Calculated results with some random noise added

{"compound": "Al2O3", "system": "Ga in interstitial configuration with charge +1, corundum", "method": "approximate HSE06", "migration enthalpy (in all three dimensions) [eV]": 1.61}
{"compound": "polar orthorhombic HfO2", "system": "nearest-neighbor pair of interstitial H and Mg replacing a Hf atom", "method": "approximate HSE06", "remark": "the host may rearrange around Mg_Hf–H_i(+2); a lower state of Mg_Hf–H_i(+2) may be missing; the host may rearrange around Mg_Hf(+1)", "stabilization energy of the pair in Mg_Hf(+1) + H_i(+1) → Mg_Hf–H_i(+2) [eV]": 0.07}
{"compound": "wurtzite AlN", "system": "substitutional Sc on the Al sublattice beside Ca substituting for Al", "method": "approximate HSE06", "binding energy (positive if they attract) (between neutral defects) [eV]": -0.21}